All results below come from a machine-learned surrogate that estimates what the named method would give; none is a calculation or measurement. Some random noise has been added.

With estimated DFT-HSE06, the binding energy (positive if they attract) (between neutral defects) for the vacancy-Ag pair (V_Si–Ag_i) in beta-N4Si3 is 6.2 eV.
With estimated DFT-HSE06, the binding energy (positive if they attract) (between neutral defects) for interstitial Li next to interstitial Pd in bixbyite In2O3 (Ia-3) is 1.3 eV.
The estimated DFT-HSE06 functional places the pairing energy (neutral pair from neutral constituents, energy released on pairing) for the nitrogen interstitial adjacent to the tantalum interstitial (N(i)–Ta(i)) in 4H-SiC at 3.1 eV.
Property: interstitial detachment energy (cost of moving the added interstitial far from the cluster, all species neutral); system: one H atom in an interstitial position added to the Se4V cluster in elemental silicon; estimated DFT-HSE06 value: 1.21 eV.
Based on estimated DFT-HSE06, the pairing energy (positive = bound) for neutral pair from neutral constituents for the Sr-Sb pair (Sr_Y–Sb_O) in cubic yttrium oxide is estimated at about 1.2 eV.
For Tl(0001) deposited over 0.33 ML of Zr on baddeleyite-structured ZrO$_2$($\bar{1}$11) (remark: this method failed a lab check: a work of adhesion's change between two substrates), estimated r²SCAN+rVV10 gives the relaxed work of separation (impurity left on the energetically preferred surface) as 0.9 J m⁻².
The estimated DFT-r2SCAN data give the segregation energy (negative when the best interface site is more stable than a site inside the semiconductor) for the As-on-Si substitution located at the SiGe(001)/Sc$_3$Si$_5$ boundary (remark: an idealized interface) as -0.9 eV.
We report the estimated DFT-r2SCAN bulk-to-interface transfer energy (dopant energy at the best interface site minus that in the semiconductor) for substitutional P at the Si(001) face beneath a layer of Co (remark: an idealized interface) as -0.8 eV.
Property: pairing energy (> 0 is attractive) for neutral pair from neutral constituents; system: Ba on Ge's site next to La on Ge's site in zinc-blende SiGe (F-43m, an ordered alloy); estimated DFT-HSE06 value: 1.1 eV.
